Estimates for ideal, clean interfaces

P63/mcm Y5Ge3(10-10) on F-43m BN(110); estimated r²SCAN+rVV10 (remark: this method failed a lab check: work of separation); work of separation 1.83 J/m²
Ga4GeO8(20-1)/CdTe(111)B junction; estimated r²SCAN+rVV10; work of separation 0.43 J/m²
CoSn(10-10)/GaSb(111)A junction; estimated r²SCAN+rVV10 (remark: this method failed a lab check: work of separation); work of separation 1.37 J/m²
Fm-3m PtSn2(110) on Pnnm CaBr2(100); estimated r²SCAN+rVV10 (remark: this method failed a lab check: work of separation); work of separation 0.23 J/m²
Al(100)/CuAu(001) junction; estimated r²SCAN+rVV10; work of separation 3.75 J/m²
ZrGe2(010)/SrGa4O7(110) junction; estimated r²SCAN+rVV10 (remark: this method failed a lab check: work of separation); work of separation 1.99 J/m²
P6/mmm HfB2(10-11) on Fm-3m Al(110); estimated r²SCAN+rVV10; work of separation 2.68 J/m²
InNbO4(110)/Ta3N5(001) junction; estimated r²SCAN+rVV10; work of separation 2.67 J/m²
Co2FeAl(110)/NiSb2(110) junction; estimated r²SCAN+rVV10; work of separation 2.89 J/m²
R-3m Sb(0001) on P21/c TaON(100); estimated r²SCAN+rVV10 (remark: this method failed a lab check: work of separation); work of separation 0.4 J/m²
CuAu(110)/Mo3Ge(110) junction; estimated r²SCAN+rVV10; work of separation 3.79 J/m²
ZrTe5(010)/Ti2AlN(10-10) junction; estimated r²SCAN+rVV10; work of separation 1.06 J/m²
NbAs2(10-1)/TiS2(0001) junction; estimated r²SCAN+rVV10 (remark: this method failed a lab check: work of separation); work of separation 0.47 J/m²
YF3(101)/AlAs(111)A junction; estimated r²SCAN+rVV10; work of separation 0.86 J/m²
Nd(0001)/Ni2Si(001) junction; estimated r²SCAN+rVV10; work of separation 3.46 J/m²
W2C(010)/MnIr(112) junction; estimated r²SCAN+rVV10; work of separation 4.49 J/m²